compound	space group	case	theory	E_form [eV]
monoclinic Rb2MnBAsO6	P21	neutral vacancy on the oxygen sublattice, μ_O at the O-rich limit	ML-r2SCAN+U	2.50
monoclinic ZrTa2O7	C2/c	neutral vacancy on the oxygen sublattice, μ_O at the O-rich limit	ML-DFT-HSE06	5.94
chalcopyrite MgSnP2	-	neutral vacancy on the magnesium sublattice, μ_Mg at the Mg-rich limit	ML-DFT-r2SCAN	4.51
orthorhombic Ca2TiO4	Pnma	neutral vacancy on the oxygen sublattice, μ_O at the O-rich limit	ML-DFT-r2SCAN	6.53